In0.0625Al0.9375N/ZnO on Mg0.0625Zn0.9375O(0001) was studied in ML-HSE06 + SOC, where its estimated E_g(ZnO) equals 2.53 eV.